According to ML-r²SCAN, monoclinic AlCrFO4 [C2/m, no. 12] has a distance to the next conduction band of 0.1 eV. At the ML-r²SCAN level, tetragonal Ga3P4Rh [I-42m, no. 121] shows a distance to the next conduction band of 0.1 eV.